Rough figures, taken from calculations and perturbed at random

Formula & System & Functional & Remark & (+/0) donor level above the valence band [eV] \\
\hline
ferroelectric orthorhombic HfO2 & complex of a lanthanum-on-hafnium substitution and a lanthanum-on-hafnium substitution & approximate hybrid DFT (HSE06) & the host may rearrange around La_Hf–La_Hf(+1) & 0.95 \\